Estimates, from a fitted model

ML-estimated band gap energy [electron-volts]
Cs0.9Rb0.1Br | 6.91
CaRu2O6 | 0.39
YCr3B4S12 (C2/c) | 1.62
CsK2BiF6 | 4.84
GeP2S6 (R3) | 2.74
RuC2 | 1.52
Sc0.99Fe0.01Ta2NO5 | 2.44
Rb2AgAs3O7 | 3.07
ZnCu2GeTe3S | 1.00
In0.13Al0.64Ga0.23As0.75N0.25 | 1.40
Ga0.2In0.8P | 1.62
Sm6TlFeSe3S8 | 1.29
Tb4SiSe4O4 | 2.02
Gd1.9Er0.1MnZnO6 | 2.29
As0.79Ga1.21Se0.3 | 1.43
ZnCuSeF | 2.32
TmSb4Zn3Tl3 | 0.19
Na2PdN2 (Cmc21) | 1.14
Ba3Y2P4S16 | 3.39
BaLa2PdO5 | 2.63
NbAg3Se4 | 2.05
In1.05Cu0.6Se2.4 | 0.92
Ba2IrS3.6Se0.4 | 0.99
Nb2Te3O14 | 3.19